chalcopyrite cadmium silicon phosphide, Cd_Si, growth conditions most conducive to defect formation by ML-r²SCAN with HSE06 band edges (remark: further charges may be stable) => ΔHf (EF = E_VBM + Eg/2) 1.61 eV
Na3AsO3S (No. 161) by ML-r²SCANh => E_f -1.66 eV/atom
InAs0.4375P0.5625/Zn0.4375Cd0.5625Se heterojunction, (001) orientation, at the in-plane lattice constant of InAs0.5P0.5 by ML-HSE06 + SOC (remark: this method failed a lab check) => conduction band step from the first layer to the second layer 0.17 eV
Al0.75Ga0.25As/Al0.6875Ga0.3125As heterojunction, (110) orientation, at the in-plane lattice constant of Ge by ML-HSE06 + SOC (remark: this method failed a lab check) => conduction band step from the first layer to the second layer 0.03 eV
Mg2TeSe (Cm), Cr on Mg's site by ML-HSE06 hybrid DFT (remark: further charges may be stable) => E(0/−) - E_VBM 2.05 eV
Hg0.6875Cd0.3125S/Hg0.5Zn0.5S0.9375Se0.0625 heterojunction, (001) orientation, at the in-plane lattice constant of In0.875Ga0.125P by ML-HSE06 + SOC (remark: this method failed a lab check) => conduction band step from the first layer to the second layer 0.49 eV
Ta5Mn5Ge6 (No. 38) by ML-r2SCAN meta-GGA => predicted bandgap 0.00 eV
amorphous Y0.8In0.2O1.29N0.14 on 4H-SiC by ML-r²SCAN with hybrid band edges (remark: a learned potential made the glass; this method failed a lab check) => conduction band offset (CBO, barrier for electrons) -0.78 eV
TmLuCl6 (No. 148) by ML-HSE06 hybrid DFT (remark: 4f levels left out) => predicted bandgap 6.20 eV
Ce3P3Pt2S2O22 (Pm) by ML-r2SCAN meta-GGA => high-frequency relative permittivity 4.31
ordered BeAs0.5P0.5 (No. 19), (1 0 3) surface, from the bulk band edges by ML-r2SCAN meta-GGA => ionization potential (IP) 5.18 eV
PbSnO3/SrGeO3 on LaAlO3(001) by an ML model of a dielectric-dependent hybrid + SOC (remark: this method failed a lab check) => valence band step from the second layer to the first layer 0.76 eV
TiPd15Ge4 (P4/mmm) by ML-r2SCAN meta-GGA => intraband plasma frequency 2.15 eV
rubidium hexafluorostannate (No. 136) by ML-r2SCAN meta-GGA => high-frequency relative permittivity 1.96
NbPd3 contact to diamond(111) by ML-r2SCAN meta-GGA => interfacial energy σ 3.76 J/m2
Y8GeP3S4 (No. 166) by ML-r2SCAN meta-GGA => intraband plasma frequency 4.43 eV
ScInAu2Ga2 (No. 164) by ML-r2SCAN meta-GGA => bulk modulus 93 GPa
CaGd4Ni8O15 (No. 4) by ML-HSE06 hybrid DFT => predicted bandgap 3.74 eV
silicon titanium yttrium oxide glass (Ti/(Si+Ti+Y) = 0.21, Y/(Si+Ti+Y) = 0.08) by ML-r2SCAN meta-GGA (remark: a learned potential made the glass) => zero-frequency dielectric constant 6.41
zinc bismuth tungsten oxide glass (Bi/(Zn+Bi+W) = 0.14, W/(Zn+Bi+W) = 0.14) by ML-r²SCAN+rVV10 (remark: a learned potential made the glass) => volumetric mass density 6.56 g cm⁻³
Mo(110) on top of GaN(10−10) (wurtzite structure) by ML-r²SCAN+rVV10 with HSE06 band edges => barrier height ΦBn 1.13 eV
octalithium plumbate (No. 148), Mg_Li by ML-HSE06 hybrid DFT (remark: further charges may be stable) => E(+/0) - E_VBM 3.39 eV
In0.1875Al0.8125Sb/In0.5Al0.5Sb heterojunction, (110) orientation, at the in-plane lattice constant of InAs by ML-HSE06 + SOC (remark: this method failed a lab check) => valence band step from the second layer to the first layer -0.22 eV
LiN3·H2O (No. 193) by ML-r2SCAN meta-GGA => me* 1.52 m_e